Estimated by a model fitted to DFT

monoclinic HfO2, niobium replacing a hafnium atom beside indium substituting for hafnium by surrogate HSE06 => binding energy of the complex formed via In_Hf(-1) + Nb_Hf(+1) → In_Hf–Nb_Hf(0) 0.34 eV
3C-SiC (F-43m), single F interstitial adjacent to substitutional Ge on the Si site by surrogate HSE06 => binding energy when E_F lies at the conduction band's bottom -0.02 eV
orthorhombic Si2N2O, single Si vacancy adjacent to the H_i defect by ML-HSE06 => binding energy (positive if they attract) (v_Si(-3) + H_i(+1) → v_Si–H_i(-2)) 4.86 eV
Y2O3 (Ia-3), interstitially diffusing Cd carrying total charge 0, bixbyite by ML-estimated r2SCAN => energy barrier for diffusion (excluding formation) 0.65 eV